Estimates for ideal, clean interfaces

Compound; Functional; Separation work [J m⁻²]
film of t-ZrO2 (001) on PrOBr (001); ML-predicted r2SCAN+rVV10; 0.33